Surrogate-model predictions

* R-3 BaSnF6(01-12) on I4/mmm Li2CN2(101): ML-predicted r2SCAN+rVV10 work of separation 0.54 J m-2
* TiTc (100) (Pm3̄m) on YGa₂ (101̄1) (P6/mmm): ML-predicted r2SCAN+rVV10 work of separation 3.38 J m-2
* LiB₃O₅ (100) (Pna2₁) on Bi₂Sn₂O₇ (110) (Fd3̄m): ML-predicted r2SCAN+rVV10 work of separation 0.83 J m-2
* Zn (0001)/BeO (101̄0) interface: ML-predicted r2SCAN+rVV10 (remark: this method failed a lab check: a work of adhesion's change between two substrates) work of separation 0.38 J m-2
* W (110)/corundum-type In₂O₃ (112̄0) interface: ML-predicted r2SCAN+rVV10 (remark: this method failed a lab check: a work of adhesion's change between two substrates) work of separation 3.2 J m-2
* Mg₂Si (110) (Fm3̄m) on CuInS₂ (110) (I4̄2d): ML-predicted r2SCAN+rVV10 work of separation 1.18 J m-2
* TiAl₃ (001) (I4/mmm) on Nb₄AlC₃ (0001) (P6₃/mmc): ML-predicted r2SCAN+rVV10 work of separation 4.55 J m-2
* Ir (001)/baddeleyite-type HfO₂ (111) interface: ML-predicted r2SCAN+rVV10 (remark: this method failed a lab check: a work of adhesion's change between two substrates) work of separation 1.55 J m-2
* NbPd₃ (001) (I4/mmm) on CaF₂ (110) (Fm3̄m): ML-predicted r2SCAN+rVV10 (remark: this method failed a lab check: work of separation) work of separation 1.04 J m-2
* Rb₂TeCl₆ (111) (Fm3̄m) on InSe (0001) (P6̄m2): ML-predicted r2SCAN+rVV10 work of separation 0.21 J m-2
* MoTe₂ (001) (P2₁/m) on KNO₃ (112̄0) (R3m): ML-predicted r2SCAN+rVV10 (remark: this method failed a lab check: work of separation) work of separation 0.21 J m-2
* I4122 CdAs2(100) on Cmc21 Si2N2O(110): ML-predicted r2SCAN+rVV10 work of separation 1.05 J m-2
* Fm-3m Th(100) on Fd-3m Lu2Sn2O7(110): ML-predicted r2SCAN+rVV10 (remark: this method failed a lab check: work of separation) work of separation 3.49 J m-2
* MgPd (111) (Pm3̄m) on BAs (111)B (F4̄3m): ML-predicted r2SCAN+rVV10 (remark: this method failed a lab check: work of separation) work of separation 2.68 J m-2
* PrH₂ (111) (Fm3̄m) on SrSn (010) (Cmcm): ML-predicted r2SCAN+rVV10 work of separation 0.66 J m-2
* Zr₂Si (211) (I4/mcm) on RuSi (100) (P2₁3): ML-predicted r2SCAN+rVV10 (remark: this method failed a lab check: work of separation) work of separation 4.07 J m-2
* ScB₁₂ (100) (Fm3̄m) on Gd₂Ti₂O₇ (100) (Fd3̄m): ML-predicted r2SCAN+rVV10 (remark: this method failed a lab check: work of separation) work of separation 1.78 J m-2
* PbS (110) (Fm3̄m) on CdSnAs₂ (110) (I4̄2d): ML-predicted r2SCAN+rVV10 work of separation 0.91 J m-2
* Ni (111)/Ta₂Si (101) interface: ML-predicted r2SCAN+rVV10 (remark: this method has passed no lab check, and failed one on pairs that react) work of separation 4.44 J m-2
* Pbcn AlTaO4(010) on Pnma SrCaGe(100): ML-predicted r2SCAN+rVV10 work of separation 1.33 J m-2
* TiO₂ (100) (P4₂/mnm) on RuAl₂ (111) (Fddd): ML-predicted r2SCAN+rVV10 work of separation 1.62 J m-2
* DyH₂ (110) (Fm3̄m) on YPd₃ (110) (Pm3̄m): ML-predicted r2SCAN+rVV10 work of separation 2.56 J m-2
* I4/m Nb5Te4(100) on P42/m PdS(110): ML-predicted r2SCAN+rVV10 (remark: this method failed a lab check: work of separation) work of separation 0.76 J m-2
* V₂AlC (0001) (P6₃/mmc) on AgAlTe₂ (101) (I4̄2d): ML-predicted r2SCAN+rVV10 (remark: this method failed a lab check: work of separation) work of separation 2.29 J m-2